Estimated by a model fitted to DFT

Crystal	Functional	Remark	Work of separation W_sep [J m⁻²]
ThSe(100) on top of TaTe4(100)	ML-r2SCAN+rVV10	-	1.05
Fm-3m Ir(110) on Fd-3m Si(110)	ML-r2SCAN+rVV10	this method failed a lab check: work of separation	5.2
Ti2O3(01-12) on top of MoGe2(001)	ML-r2SCAN+rVV10	-	1.86
Pd(111) on top of CuInSe2(110)	ML-r2SCAN+rVV10	this method failed a lab check: work of separation	1.78
LaMg3(110) on top of HfSi2(021)	ML-r2SCAN+rVV10	-	2.48
TaN(10-10) [P-62m] on top of AuSn4(001)	ML-r2SCAN+rVV10	-	2.3
P63/mmc AuSn(10-11) on Pm-3m TiRu(100)	ML-r2SCAN+rVV10	-	3.7
HfB2(10-11) on top of PbTe(100)	ML-r2SCAN+rVV10	this method failed a lab check: work of separation	1.53